{"formula": "Y3Zr6V8GaB3", "sg": "Fm-3m", "xc": "ML-r2SCAN, quasi-harmonic to first order", "mean linear thermal expansion at 300 K by r2SCAN [10⁻⁶/K]": 8.2}
{"formula": "V6IrGa", "sg": "I4/mmm", "xc": "ML-r2SCAN, quasi-harmonic to first order", "mean linear thermal expansion at 300 K by r2SCAN [10⁻⁶/K]": 7.5}
{"formula": "Sc2Fe2Ge3", "sg": "C2/m", "xc": "ML-r2SCAN, quasi-harmonic to first order", "mean linear thermal expansion at 300 K by r2SCAN [10⁻⁶/K]": 12.2}
{"formula": "Mg3Ni3Sn2", "sg": "P4/mmm", "xc": "ML-r2SCAN, quasi-harmonic to first order", "mean linear thermal expansion at 300 K by r2SCAN [10⁻⁶/K]": 19.5}